Learned estimates of DFT results (not first-principles results):

compound	symmetry	case	theory	remark	result
ML Sb2Te3 in contact with AuIn2(111)	-	-	ML-r²SCAN+rVV10	-	Wad (unrelaxed) 0.51 J/m^2
HfCu2Na2S4(110)	C2/m, monoclinic	from the bulk band edges	ML-r²SCAN	-	VBM depth below vacuum 4.03 eV
AgZr(001)	P4/nmm, tetragonal	-	ML-r²SCAN	-	workfunction 4.19 eV
(SH4)2Cd(SH3)2(C2O4)Br2	P-1, triclinic	-	ML-HSE	-	estimated energy gap 4.56 eV
Mg5Se4S	Immm	O on S's site	ML-HSE	further charges may be stable	ε(0/-) − Ev 3.10 eV
Al3ZnZr2	Cmmm, orthorhombic	-	ML-r²SCAN	-	rigidity modulus 77 GPa
Bi8PdHg7F48	C2/m, monoclinic	-	ML-HSE	-	estimated energy gap 2.30 eV
Ba2YSbO6	Fm-3m	N on O's site	ML-DD-RSH-CAM	further charges may be stable	ε(0/-) − Ev 3.35 eV
film of MnAl(201) on ZnAl2S4(111)	-	-	ML-r²SCAN+rVV10 with HSE06 band edges	this method failed a lab check	n-type SBH 1.00 eV
β-Al0.5In0.25Ga1.25O3/β-Al0.75In0.25GaO3 on β-Al0.25Ga1.75O3(010)	-	-	an ML model of a dielectric-dependent hybrid + spin-orbit coupling	this method failed a lab check	VBO (β-Al0.5In0.25Ga1.25O3 − β-Al0.75In0.25GaO3) 0.08 eV
ML MoSe2 in contact with PtTe2	-	-	ML-r²SCAN+rVV10 with HSE06 band edges	this method failed a lab check	n-type SBH 0.62 eV
Ca2CuSiN2	Cm	-	ML-GGA-PBEsol	-	bulk modulus B0 87 GPa
NaAs2(20-1) [C2/m] with a SrHg(110) overlayer	-	-	ML-r²SCAN+rVV10	this method failed a lab check	work of interfacial separation 1.09 J/m^2
NpPbRb2S4(100)	P2/m, monoclinic	-	ML-r²SCAN+rVV10	-	surface energy γ 0.39 J/m^2
2L-Mn3S4	-	-	ML-r²SCAN+rVV10	this method failed a lab check	interlayer separation energy 0.434 J/m^2
CuCdBi	Pnma	(210) surface	ML-r²SCAN+rVV10	-	surface energy γ 0.58 J/m^2
Mn2ErSi3	Cmcm, orthorhombic	-	ML-r²SCAN	4f levels left out	estimated energy gap 0.00 eV
AlGaN2(0001) covered by ErAu	-	-	ML-r²SCAN with HSE06 band edges	this method failed a lab check; 4f levels left out	n-type SBH 1.66 eV
LiCl(110)/Ni(111) interface	-	-	ML-r²SCAN+rVV10 with HSE06 band edges	-	n-type SBH 3.70 eV
junction between CdSeTe (Te fraction 0.6875) and CdSe (substrate: InAs(001))	-	-	ML-HSE06 + spin-orbit coupling	this method failed a lab check	VBO (CdSe0.3125Te0.6875 − CdSe) 0.75 eV
Zr4C2As	Cmcm	-	ML-r²SCAN	without LO-TO splitting	ω_max(Γ) 580 1/cm
RbKBr2O6	C2/c, monoclinic	-	ML-r²SCAN	-	estimated energy gap 4.48 eV
rhombohedral CuAlO2(01-12)/MgGeO3(110) heterostructure	-	-	ML-r²SCAN+rVV10 with HSE06 band edges	-	VBO (CuAlO2 − MgGeO3) 2.64 eV
Pm-3m LiTl(110) on Aea2 Si2CN4(100)	-	-	ML-r²SCAN+rVV10 with HSE06 band edges	this method failed a lab check	n-type SBH 2.82 eV
Ti2Si(001)	Immm, orthorhombic	-	ML-r²SCAN	-	workfunction 4.00 eV
NiMgO2(100)	I41/amd, tetragonal	-	ML-r²SCAN	-	VBM depth below vacuum 4.79 eV
TiN7(001)	P4/mmm, tetragonal	-	ML-r²SCAN	-	surface energy γ 0.08 J/m^2
amorphous Al2O3 with a Ca3Hf metal gate, with 2 O/nm² at the interface	-	-	ML-r²SCAN	a learned potential made the glass	W_sep (unrelaxed) 3.05 J/m^2
junction between ZnCdSe (Zn fraction 0.3125) and Al0.375Ga0.625As0.5625Sb0.4375 (substrate: InP(001))	-	-	ML-HSE06 + spin-orbit coupling	this method failed a lab check	CBO (Al0.375Ga0.625As0.5625Sb0.4375 − Zn0.3125Cd0.6875Se) 0.74 eV
SmLa2Na3S6	Cmcm, orthorhombic	evaluated at temperature T = 300 K	ML-r²SCAN+rVV10	-	lattice thermal conductivity κ_pure of isotopically pure material 2.10 W m⁻¹ K⁻¹
Ir2Mn(101)	I4/mmm, tetragonal	-	ML-r²SCAN	-	surface energy γ 2.70 J/m^2
Mn5In5Si2Ni12	Immm	-	ML-r²SCAN	-	ωp 4.17 eV